compound & space group & method & result \\
\hline
P63/mmc MoS2(0001) on R-3c LaAlO3(01-12) & - & ML-r2SCAN+rVV10 with HSE06 band edges & valence band offset (MoS$_2$ relative to LaAlO$_3$) 0.35 eV \\
triclinic La$_2$Sc$_2$CdGa$_{16}$Rh & P1, no. 1 & ML-r2SCAN & estimated bandgap 0.00 eV \\